- amorphous Te56Si27Ti17 oxide: ML-r2SCAN with HSE06's shift (remark: a learned potential made the glass; this method failed a lab check) predicted E_Tauc 3.71 eV